Neural-network predictions for possibly hypothetical materials (not simulated directly)

Crystal, Symmetry, System, Method, Result
Be₂ZnTe₃, "I4̄m2, tetragonal", temperature: 300, ML-r2SCAN+rVV10, "average lattice thermal conductivity κL at 300 K without isotope scattering (Boltzmann transport equation, r2SCAN) 25 W/m-K"
Mn₆CaSr₂As₆, "P3̄m1, trigonal", for T = 300 K, ML-r²SCAN, phonon thermal conductivity of the isotopically pure crystal 5 W/m-K
SnSr₂, "Fm3̄m, cubic", temperature: 300, ML-r²SCAN, "average lattice thermal conductivity κL at 300 K without isotope scattering (Boltzmann transport equation, r2SCAN) 4 W/m-K"
Cs2ZnF4, I4/mmm, at 300 K, ML-r²SCAN, phonon thermal conductivity of the isotopically pure crystal 1.8 W/m-K
RaLiH₃, "Pm3̄m, cubic", for T = 300 K, ML-r²SCAN, phonon thermal conductivity of the isotopically pure crystal 8 W/m-K
VNaN₂, "Pna2₁, orthorhombic", -, ML-r²SCAN, "average lattice thermal conductivity κL at 300 K without isotope scattering (Boltzmann transport equation, r2SCAN) 7 W/m-K"
Ba7Mn7V3Fe7Bi7O49, R3, at 300 K, ML-r2SCAN+U, phonon thermal conductivity of the isotopically pure crystal 2.2 W/m-K
IrAuSe₂, "R3̄m, rhombohedral", -, ML-r²SCAN, "average lattice thermal conductivity κL at 300 K without isotope scattering (Boltzmann transport equation, r2SCAN) 20 W/m-K"
TmSr₂PO₆, "P2₁/c, monoclinic", -, ML-r²SCAN, "average lattice thermal conductivity κL at 300 K without isotope scattering (Boltzmann transport equation, r2SCAN) 3.2 W/m-K"
Ca6TiAl5AsO18, P-1, -, ML-r²SCAN, "average lattice thermal conductivity κL at 300 K without isotope scattering (Boltzmann transport equation, r2SCAN) 5 W/m-K"
In₂MgSiN₄, "I4̄2m, tetragonal", for T = 300 K, ML-r²SCAN, phonon thermal conductivity of the isotopically pure crystal 47 W/m-K
Be₄MgCaN₄, "P3̄m1, trigonal", temperature: 300, ML-r²SCAN, "average lattice thermal conductivity κL at 300 K without isotope scattering (Boltzmann transport equation, r2SCAN) 22 W/m-K"
Al₂InSb₃, "Amm2, orthorhombic", for T = 300 K, ML-r²SCAN, phonon thermal conductivity of the isotopically pure crystal 15 W/m-K
Be4Ga5Al3O16, P-1, at 300 K, ML-r²SCAN, phonon thermal conductivity of the isotopically pure crystal 17 W/m-K
LiZn(CO₃)(OH), "Pc, monoclinic", for T = 300 K, ML-r²SCAN, phonon thermal conductivity of the isotopically pure crystal 3.2 W/m-K
TiHfC₄O₁₂, "R3̄, rhombohedral", temperature: 300, ML-r²SCAN, "average lattice thermal conductivity κL at 300 K without isotope scattering (Boltzmann transport equation, r2SCAN) 1.4 W/m-K"
double perovskite BiYSr₂O₆, -, for T = 300 K, ML-r²SCAN, phonon thermal conductivity of the isotopically pure crystal 3 W/m-K
ZnCa₂As₂, "P3̄1m, trigonal", -, ML-r²SCAN, "average lattice thermal conductivity κL at 300 K without isotope scattering (Boltzmann transport equation, r2SCAN) 2.6 W/m-K"
CdCs₂SeO, "Pbam, orthorhombic", for T = 300 K, ML-r2SCAN+rVV10, phonon thermal conductivity of the isotopically pure crystal 0.7 W/m-K
RbBeP, Pnma, at 300 K, ML-r2SCAN+rVV10, phonon thermal conductivity of the isotopically pure crystal 3 W/m-K
Be₃CdSe₄, "R3m, rhombohedral", for T = 300 K, ML-r2SCAN+rVV10, phonon thermal conductivity of the isotopically pure crystal 13 W/m-K
Sn₃Tl₃TiCaKTe₉, "C2, monoclinic", for T = 300 K, ML-r²SCAN, phonon thermal conductivity of the isotopically pure crystal 0.31 W/m-K
Na₄Si₂C₂N₂O₇, "P1, triclinic", -, ML-r²SCAN, "average lattice thermal conductivity κL at 300 K without isotope scattering (Boltzmann transport equation, r2SCAN) 1.6 W/m-K"
VAlTe₂O₈, "P2₁/c, monoclinic", -, ML-r2SCAN+D4, "average lattice thermal conductivity κL at 300 K without isotope scattering (Boltzmann transport equation, r2SCAN) 3 W/m-K"